Task: estimate the ML-r²SCAN result for the (114) facet of Cu2CdGeS4 in I-42m, no. 121.
Answer: ionization energy 5.36 eV

Q: What does ML-r²SCAN+U give for La3ScO6 in P4/n, no. 85?
A: The shear modulus is 47.4 GPa.

Q: What does ML-r²SCAN+rVV10 give for a film of PbS(110) (Fm-3m) on HfS3(001) (P21/m) (remark: this method failed a lab check)?
A: The work of separation is 0.29 J/m².

Q: What does ML-HSE06 give for Sr(SeCN)2 in C2/c, no. 15?
A: The electronic permittivity is 3.46.

Q: What does ML-r²SCAN+rVV10 give for Sn(N3)3 in P-1, no. 2?
A: The predicted band gap is 2.09 eV.

Task: estimate the ML model of the study of adsorption in HSE06 (starting from r²SCAN's structures) result for the (100) facet of CaGaGe in C2/m, no. 12.
Answer: adsorption energy of CH3 by HSE06 0.59 eV

Task: estimate the ML-r²SCAN result for WMo2Al8 in C2/m.
Answer: plasma frequency 1.03 eV

Q: What does ML-r²SCAN+rVV10 give for amorphous Si73Li27 oxynitride with 76% N (remark: a learned potential made the glass)?
A: The density is 2.77 g/cm³.

Q: What does ML-r²SCAN give for an Os3Ir gate on amorphous HfO2, with 7 interfacial O atoms per nm² (remark: a learned potential made the glass)?
A: The unrelaxed work of separation is 1.94 J/m².

Task: estimate the ML-r²SCAN result for Bi7Ru16CuO48 in P-31m, no. 162.
Answer: shear modulus 60 GPa

Task: estimate the ML-LDA result for Gd5Sn3 in P63/mcm, no. 193.
Answer: shear modulus 40.4 GPa

Task: estimate the ML-r²SCAN+rVV10 with HSE06 band edges result for P63/mmc AuSn(10-11) on P-3m1 TiS2(0001) (remark: this method failed a lab check).
Answer: electron barrier 0.26 eV

Q: What does ML-HSE06 give for Ca3La2WSO8 in Cm?
A: The predicted band gap is 3.57 eV.

Task: estimate the ML-r²SCAN result for Sr2IrRu6 in I4/mmm, no. 139.
Answer: plasma frequency 3.99 eV

Q: What does ML-r²SCAN with hybrid band edges give for amorphous Si0.6Ge0.4O2 on monolayer WSe2 (remark: a learned potential made the glass; this method failed a lab check)?
A: The electron barrier is 1.24 eV.

Task: estimate the ML-RPBE result for the (104) facet of Ag4Ge3Si in P4/mmm, no. 123.
Answer: adsorption energy of OH by RPBE -0.29 eV